Machine-learning estimates, not calculations

Task: estimate the estimated r2SCAN+rVV10 result for I4/mcm Hf2Si(211) on P63/mmc Ta2GaC(0001).
Answer: work of separation 4.74 J/m2

Q: What does estimated r2SCAN+rVV10 give for a Nb3Te4(10-10) [P63/m]/Ta2N(11-2-1) [P-31m] junction?
A: The work of separation is 1.87 J/m2.

Q: What does estimated r2SCAN+rVV10 give for an Ag(111) [Fm-3m]/TeO2(101) [P41212] junction (remark: this method failed a lab check: work of separation)?
A: The work of separation is 0.68 J/m2.

Q: What does estimated r2SCAN+rVV10 give for an IrO2(110) [P42/mnm]/NaCl(100) [Fm-3m] junction (remark: this method failed a lab check: work of separation)?
A: The work of separation is 0.89 J/m2.

Q: What does estimated r2SCAN+rVV10 give for Pm-3m HoMg(100) on I4/mcm CoSn2(110)?
A: The work of separation is 2.91 J/m2.

Q: What does estimated r2SCAN+rVV10 give for Fm-3m Cu(100) on P4/mmm FePd(001)?
A: The work of separation is 3.2 J/m2.

Q: What does estimated r2SCAN+rVV10 give for Im-3m Nb(100) on Fd-3m Gd2Ti2O7(100) (remark: this method failed a lab check: work of separation)?
A: The work of separation is 1.94 J/m2.

Task: estimate the estimated r2SCAN+rVV10 result for a HfC(100) [Fm-3m]/GaN(100) [F-43m] junction (remark: this method failed a lab check: work of separation).
Answer: work of separation 3.22 J/m2